Estimates, from a fitted model

Columns: ML-estimated thermal conductivity [W/(m K)]; ML-estimated volume per atom V₀ [Å³/atom]; ML-estimated bulk modulus B [GPa]; ML-estimated Debye temperature [K]
In₂Te₄SeO₁₄ 1.35, 14.64, 40.6, 250
FeSbSe (#61) 5.7, 18.18, 100, 410
CsTm₂Cl₅ 2.93, 28.9, 24.9, 170
ZnH₆C₆SO₆ 1.87, 10.31, 19.8, 300
WSe₁.₉₈S₀.₀₂ 28.5, 20.2, 51, 230
CuIn1.71Ge0.29S4 2.03, 21.4, 57, 260
SrFPbBi₀.₉B₀.₁S₃ (#129) 0.80, 23.6, 44.9, 210
Rb₃Bi₂I₆Cl₃ 0.236, 40.8, 13.6, 120
Cs₉Y₄I₂₁ 0.51, 49.0, 10.4, 100
MnAsO₃ 3.07, 13.13, 81, 380
NbCoP 11.4, 12.73, 219, 500
Ti0.75Ge0.25O2 (Pbca) 4.17, 10.84, 197, 640
CrCuTe3 3.33, 24.4, 47.7, 190
Li8Be5Tb6O18 3.44, 10.60, 121, 530
Nd₂Ge₂O₇ 2.21, 13.26, 133, 430
BiO₃Tb 1.43, 15.25, 91, 290
La₂Cl₅ 0.95, 27.3, 36.5, 230
HoGa₂F₉ 2.92, 13.48, 49.4, 360
H3Sc 12.3, 7.72, 89, 710
PbAg₂S₂ 0.390, 21.9, 49.8, 170
Ge2Cl2O3 (R-3) 2.71, 20.5, 17.8, 220
Ag₉BiO₆ 0.68, 16.17, 71, 170
NbTl₃Se₀.₃₄S₃.₆₆ 0.367, 27.8, 24.0, 130
AlIrCd 21.6, 16.41, 141, 300